This document contains no calculations or measurements, only machine-learned estimates of what each named method would give. Some random noise has been added.

The surrogate HSE06 data give the binding energy (cost of moving the two defects far apart, all species neutral) for the first-neighbour pair formed by the Si vacancy and Cd substituting for Si in orthorhombic Si2N2O as 3.5 eV.
Using surrogate HSE06, we find that the association energy (energy released on pairing, with all species neutral) for the Bi-on-As substitution and a single B interstitial in adjacent positions in the In0.5Ga0.5As, with In and Ga in alternate (001) planes (the real alloy is mostly random) lattice is -0.1 eV.
In the surrogate HSE06 description of Co at a site normally held by W and a vacancy on the W sublattice in adjacent positions in the WS2 (P63/mmc) lattice (remark: all defects neutral), the defect-defect binding energy is 0.78 eV.
This section concerns the nearest-neighbour configuration of Te occupying one Se site and a single W vacancy in bulk 2H-WSe2, whose binding energy (drop in energy from two distant neutral defects to one neutral pair) in surrogate HSE06 is 0.69 eV.
We consider one As atom in place of a host N atom adjacent to the F_N substitutional defect in cubic BN, for which the surrogate HSE06 defect binding energy (pair and separate parts all uncharged, positive means bound) is about 0.7 eV.
We report the surrogate HSE06 pairing energy (isolated neutral defects minus neutral pair, positive if bound) for the first-neighbour pair formed by Au occupying one Zn site and the Cr interstitial in zinc-blende ZnSe as 2.83 eV.
The entry for a pair of adjacent defects in bulk hexagonal BN comprising the Mn interstitial and a single H interstitial records the surrogate HSE06 pair dissociation energy (energy needed to split the neutral pair into isolated neutral defects) as 2.3 eV.
In the case of substitutional Mn on the Si site and substitutional Be on the Si site on neighbouring sites in Si3N4 (remark: all defects neutral), the pairwise binding energy from surrogate HSE06 is 2.3 eV.
If surrogate HSE06 is used for one Ti atom in an interstitial position adjacent to As at a site normally held by Ga in zinc-blende GaSb (remark: all defects neutral), the resulting binding energy is about 1.16 eV.
The pair binding energy obtained with surrogate HSE06 for Y2O3 (Ia-3) containing interstitial O and an extra S atom between lattice sites as nearest neighbours (remark: all defects neutral) is about 1.8 eV.
Density functional theory with surrogate HSE06 puts the pair binding energy (energy of the isolated neutral defects minus that of the neutral pair) for Cr occupying one Ga site and the Ru_i defect side by side in InGaAs2 at 1.5 eV.
According to surrogate HSE06, the binding energy (neutral pair relative to its separate neutral parts, positive if bound) for a single Se atom replacing As adjacent to the Cr_Ga substitutional defect in zinc-blende GaAs equals about 0.65 eV.
The surrogate HSE06 prediction for the binding energy (drop in energy from two distant neutral defects to one neutral pair) of a vacant O site and Ba substituting for Zr in adjacent positions in the zircon, ZrSiO4 lattice is 7.6 eV.
The surrogate HSE06 number for the neutral-state binding energy of Ni at an interstitial site with an extra Mn atom between lattice sites as its nearest neighbour in Al2O3 (R-3c) is 0.87 eV.
In the surrogate HSE06 description of W occupying one La site in the first coordination shell of Bi substituting for O in rhombohedral LaAlO3, the pair binding energy (neutral charge states, negative if unbound) is 4.0 eV.
